Rough figures, taken from calculations and perturbed at random.

Question: For Sc replacing Hf adjacent to Sn replacing Hf (ScHf–SnHf) in monoclinic HfO2, what is the binding energy Eb (> 0 is attractive) for (Sc(Hf)–Sn(Hf)) (q = -1) from Sc(Hf) (q = -1) + Sn(Hf) (q = 0) in approximate PBE0? Answer: 0.1 eV.
System: LaP (100) covered by Y2Ge2O7 (001); functional: approximate r2SCAN+rVV10 with HSE06 band edges; CBM of Y2Ge2O7 relative to LaP: about 1.9 eV.
Question: For a vertical HfSSe/InSe heterostructure of monolayers, what is the CBM of HfSSe relative to InSe in approximate r2SCAN+rVV10 with HSE06 band edges? Answer: -0.76 eV.
Approximate HSE06 + SOC | the InGaAs (In fraction 0.1875)/InGaP (In fraction 0.3125) heterojunction on a (110) GaAs substrate | CBM of In0.3125Ga0.6875P relative to In0.1875Ga0.8125As | about 0.48 eV
Estimated segregation energy with respect to a bulk site for the Ga-for-Si substitution in layer 2 of wide a-Ti0.50Si0.50/Si interface sample 3 (site 6, NN: 2 Ti + 4 Si) (approximate HSE06 (VASP, unrelaxed, spin: True)): about -1.3 eV.
The entry for ZnPdF6 (01-12) covered by NiSi3P4 (102) records the approximate r2SCAN+rVV10 with HSE06 band edges CBM of NiSi3P4 relative to ZnPdF6 as -0.12 eV.
The approximate HSE06 value of the binding energy Eb (> 0 is attractive) for neutral pair from neutral constituents for La replacing Zr adjacent to Y replacing Hf (LaZr–YHf) in HfO4Zr (Pc, an ordered alloy) is 0.9 eV.
According to approximate HSE06, the binding energy Eb (> 0 is attractive) for neutral pair from neutral constituents for Cl replacing O adjacent to F replacing O (ClO–FO) in monoclinic Ga2O3 equals 0.12 eV.
